The following values are all machine-learning estimates of the named functional's results, rather than calculations or measurements. Some random noise has been added.

The value we adopt for the estimated r2SCAN+rVV10 relaxed separation work of CoAl(110)/Ta-ended tungsten carbide-type TaN(10-11) with Mg at a dose of 3.3e14 cm^-2 between film and substrate (remark: this method has passed no lab check, and failed one on pairs that react) is 3.2 J/m².
Estimated r2SCAN+rVV10 separation energy per unit area (after relaxation, impurity kept on the side that minimizes the energy) for Ag(111) on Hf-ended HfB2(0001) (aluminium diboride structure) with 1.7e14 C atoms per square centimetre trapped beneath the film (remark: this method has passed no lab check, and failed one on pairs that react): about 3.26 J/m².
Question: For the Ta_i defect located at the Si(001)/TaGe2 boundary (remark: an idealized interface), what is the bulk-to-interface segregation energy in estimated r2SCAN? Answer: about -2.0 eV.
The value we adopt for the estimated HSE06 binding energy (drop in energy from two distant neutral defects to one neutral pair) of germanium containing the O_i defect and a single Ag atom replacing Ge as nearest neighbours is 0.4 eV.
Entry for a single PSb3V defect in silicon: estimated HSE06 full dissociation energy (cost of separating the cluster into a vacancy and individual dopants, all neutral) = 6.86 eV.
The segregation energy (best interface site versus semiconductor bulk, negative values favour pile-up) obtained with estimated r2SCAN for Al substituting for Si at the Si(111) face beneath a layer of Sc2Pt (relaxed from COD 2106085) (remark: an idealized interface) is -0.60 eV.
At the estimated r2SCAN level, the best-site segregation energy for Pd at an interstitial site placed at the Ti3Sb (relaxed from COD 1531827)-on-SiGe(001) interface (remark: an idealized interface) is -1.91 eV.
The pair binding energy (energy of the isolated neutral defects minus that of the neutral pair) that estimated HSE06 assigns to Al occupying one W site and Cl occupying one Se site side by side in WSe2 (P63/mmc) is about 2.1 eV.
Result for an interstitial Zn atom in the first coordination shell of Bi substituting for O in SnO2, estimated HSE06 level, binding energy (separated minus paired, all defects neutral): about 0.1 eV.
Estimated HSE06 predicts the neutral complex binding energy for one O atom in place of a host F atom in the first coordination shell of substitutional S on the F site in fluorite CaF2 to be 2.3 eV.
Here the defect binding energy (pair and separate parts all uncharged, positive means bound) for In2O3 (Ia-3) containing an extra Co atom between lattice sites and the Zr_i defect as nearest neighbours is given by estimated HSE06 as -0.11 eV.
If you need the pair binding energy (neutral charge states, negative if unbound) for the 1NN complex of a single O interstitial with the N-on-Ge substitution in Ge (Fd-3m), estimated HSE06 gives 1.5 eV.
Checked the estimated HSE06 trap binding energy (last interstitial only, all species neutral, positive if trapped) for the Mo_i defect trapped by the Zn4V cluster in germanium and got 2.28 eV.
